Surrogate-model predictions

At the surrogate r2SCAN+rVV10 level, P4/mmm NbRu(111) on F-43m AlP(111)B (remark: this method failed a lab check: work of separation) shows a W_sep of 3.5 J/m2. At the surrogate r2SCAN+rVV10 level, P3121 IrGe4(10-11) on Fm-3m YSb(100) shows a W_sep of 1.4 J/m2. According to surrogate r2SCAN+rVV10, CrB-type TaB(010) deposited on cubic BAs(100) (remark: this method failed a lab check: work of separation) has a W_sep of 4.4 J/m2. According to surrogate r2SCAN+rVV10, Pm-3m VTc(111) on C2/m NbTe2(20-1) has a W_sep of 2.1 J/m2. According to surrogate r2SCAN+rVV10, face-centered cubic Au(100) deposited on cubic OsSi(100) (remark: this method failed a lab check: work of separation) has a W_sep of 2.9 J/m2. At the surrogate r2SCAN+rVV10 level, tetragonal InBi(102) deposited on α-Co₂Si(001) shows a W_sep of 1.9 J/m2. According to surrogate r2SCAN+rVV10, orthorhombic Cu₂GeTe₃(010) deposited on rhombohedral Ti₈C₅(011̄5) has a W_sep of 2.1 J/m2. According to surrogate r2SCAN+rVV10, cubic KZnF₃(100) deposited on tetragonal PrOI(001) has a W_sep of 0.4 J/m2. At the surrogate r2SCAN+rVV10 level, SiO₂(101) [P4₁2₁2] deposited on orthorhombic FeP₂(010) shows a W_sep of 2 J/m2. At the surrogate r2SCAN+rVV10 level, cubic TiN(100) deposited on orthorhombic Pb₂OClF(111) (remark: this method failed a lab check: work of separation) shows a W_sep of 0.9 J/m2. According to surrogate r2SCAN+rVV10, Al(001) on LaB6(111) (calcium hexaboride structure) (remark: this method has passed no lab check, and failed one on pairs that react) has a W_sep of 1.4 J/m2. According to surrogate r2SCAN+rVV10, Immm CsS(011) on Cmcm Gd3NbO7(111) has a W_sep of 1.1 J/m2. According to surrogate r2SCAN+rVV10, the Ta(110)–Mo₅Si₃(101) interface (remark: this method has passed no lab check, and failed one on pairs that react) has a W_sep of 4.8 J/m2. According to surrogate r2SCAN+rVV10, P4/mmm TiAl(110) on R-3m CuAlO2(01-12) (remark: this method failed a lab check: work of separation) has a W_sep of 1.6 J/m2. According to surrogate r2SCAN+rVV10, body-centered cubic Nb(110) deposited on tetragonal TiSb₂(101) has a W_sep of 3.3 J/m2. According to surrogate r2SCAN+rVV10, Cu(001) on LiGaO2(100) (β-NaFeO2 structure) (remark: this method failed a lab check: a work of adhesion's change between two substrates) has a W_sep of 1.8 J/m2.